MgNa$_6$O$_4$ (P6$_3$mc)
functional: ML-r2SCAN
longitudinal piezoelectric d constant maximised over direction: 4 pC/N

Ga$_2$Ca$_2$O$_5$ (Ima2)
functional: ML-r2SCAN
longitudinal piezoelectric d constant maximised over direction: 5 pC/N